Machine-learning estimates, not calculations

## germanium, Te at a Ge site beside an Ag_Ge substitution
surrogate HSE06 results
binding energy (positive if they attract) (Ag_Ge(-1) + Te_Ge(+2) → Ag_Ge–Te_Ge(+1)): 1.19 eV